## In0.125Al0.875As0.25P0.75/GaAs heterojunction, coherently strained to (110)-oriented MgS0.5Se0.5
ML-HSE06+SOC results
remark: this method failed a lab check
conduction-band edge of the second layer above that of the first layer: -0.20 eV

## Ga0.1875In0.8125As/Al0.75In0.25P heterojunction, coherently strained to (001)-oriented In0.375Al0.625As
ML-HSE06+SOC results
remark: this method failed a lab check
conduction-band edge of the second layer above that of the first layer: 0.59 eV

## Ge0.3125Si0.6875/Ge0.84375Si0.15625 heterojunction, coherently strained to (001)-oriented Ge
ML-HSE06+SOC results
remark: this method failed a lab check
conduction-band edge of the second layer above that of the first layer: 0.53 eV

## In0.3125Ga0.6875As0.875P0.125/GaSb0.5As0.5 heterojunction, coherently strained to (110)-oriented InP
ML-HSE06+SOC results
remark: this method failed a lab check
conduction-band edge of the second layer above that of the first layer: 0.45 eV

## Ga0.4375In0.5625As/InP heterojunction, coherently strained to (001)-oriented InAs0.625P0.375
ML-HSE06+SOC results
remark: this method failed a lab check
conduction-band edge of the second layer above that of the first layer: 0.38 eV

## GaSb0.625P0.375/InP heterojunction, coherently strained to (001)-oriented InAs
ML-HSE06+SOC results
remark: this method failed a lab check
conduction-band edge of the second layer above that of the first layer: -0.20 eV

## Ge0.59375Si0.40625/Al0.8125Ga0.1875P0.875Sb0.125 heterojunction, coherently strained to (001)-oriented Si0.75Ge0.25
ML-HSE06+SOC results
remark: this method failed a lab check
conduction-band edge of the second layer above that of the first layer: -0.18 eV

## In0.5Ga0.5As/In0.5Ga0.5As0.5Sb0.5 on GaAs(001)
ML-HSE06+SOC results
remark: this method failed a lab check
conduction-band edge of the second layer above that of the first layer: 0.24 eV

## Al0.0625Ga0.9375As0.5Sb0.5/Al0.5625Ga0.4375As0.6875Sb0.3125 heterojunction, coherently strained to (001)-oriented AlAs0.3125Sb0.6875
ML-HSE06+SOC results
remark: this method failed a lab check
conduction-band edge of the second layer above that of the first layer: 0.37 eV

## Zn0.25Cd0.75Se/Zn0.375Mg0.625Se0.875Te0.125 on GaSb(001)
ML-HSE06+SOC results
remark: this method failed a lab check
conduction-band edge of the second layer above that of the first layer: 0.85 eV

## InSb0.0625As0.9375/Ga0.25Al0.75Sb heterojunction, coherently strained to (001)-oriented GaSb
ML-HSE06+SOC results
remark: this method failed a lab check
conduction-band edge of the second layer above that of the first layer: 1.41 eV

## Al0.3125In0.6875P/GaSb0.25As0.75 heterojunction, coherently strained to (001)-oriented GaAs
ML-HSE06+SOC results
remark: this method failed a lab check
conduction-band edge of the second layer above that of the first layer: -0.25 eV

## AlSb0.9375As0.0625/In0.5625Al0.4375As0.875P0.125 heterojunction, coherently strained to (001)-oriented Al0.8125Ga0.1875As
ML-HSE06+SOC results
remark: this method failed a lab check
conduction-band edge of the second layer above that of the first layer: 0.05 eV

## Al0.6875In0.3125As/Hg0.25Mg0.5Cd0.25Se heterojunction, coherently strained to (001)-oriented InP
ML-HSE06+SOC results
remark: this method failed a lab check
conduction-band edge of the second layer above that of the first layer: -0.73 eV

## Cd0.9375Hg0.0625S/InP0.75As0.25 heterojunction, coherently strained to (001)-oriented GaAs
ML-HSE06+SOC results
remark: this method failed a lab check
conduction-band edge of the second layer above that of the first layer: 0.32 eV

## Ge0.5Si0.5/Ge0.46875Si0.53125 heterojunction, coherently strained to (001)-oriented Ge
ML-HSE06+SOC results
remark: this method failed a lab check
conduction-band edge of the second layer above that of the first layer: -0.04 eV